{"compound": "ZrCu7In5", "space_group": "Imm2", "method": "ML-r2SCAN meta-GGA", "E_f [eV/atom]": -0.10}